Estimates, from a fitted model

# ML-estimated elastic constant c44 [GPa]; ML-estimated energy of formation [eV/atom]; ML-estimated bulk modulus [GPa]; ML-estimated rigidity [gigapascals]
C<sub>6</sub>Pd<sub>3.2</sub>Al<sub>3.8</sub>: 59, -0.05, 160, 74
I2 Se3: 10.6, -0.01, 12, 7.0
B2 C1 Co1 Pt2 (space group I4/mmm): 68, -0.10, 250, 89
Pb1 Zn2: 19.3, 0.09, 49, 17.2
Al1 C1 Ni1 Tb1: 77, -0.59, 130, 71
I2 O7 Ti1: 29.6, -1.2, 37, 25.2
F8 Mn2 Sr1 Zn1: 30.7, -3.2, 75, 27.0
Er2 Mo2 O7: 74, -2.9, 170, 79
As2 Ba3 Fe2 O5 Sc2: 53, -2.5, 80, 48.6
Br6 Cd3 Cl4 Zn2: 8.2, -1.2, 19, 8.8
Mn<sub>0.98</sub>Mg<sub>0.006</sub>Zn<sub>0.004</sub>Ca<sub>0.01</sub>CO<sub>3</sub>: 43.6, -1.9, 110, 47.7
Sm2Sn3S9: 32.7, -1.2, 59, 28.4
AlAs<sub>0.92</sub>Ge<sub>0.08</sub>: 53, -0.55, 73, 41.0
C<sub>0.96</sub>Ge<sub>0.04</sub>: 284, 0.09, 330, 345
EuTi0.8Nb0.2O3: 99, -3.4, 170, 91
Ni23 O6: 75, -0.33, 180, 66
PrIn1.02Cu0.98: 45.4, -0.44, 68, 31.9
Al1 Cu2 Mo2 N3: 70, -0.44, 190, 92
Bi1 Br6 Cs2 K1: 6.7, -1.5, 14, 7.2
F10 Mn1 Ti2: 19.3, -3.4, 33, 21.8